# Neural-network predictions

compound; symmetry; system; theory; Δμ_tot [Bohr magnetons]
ZrTi3Se; Pnma; neutral Ti vacancy, Ti-rich; ML-r2SCAN; 1.1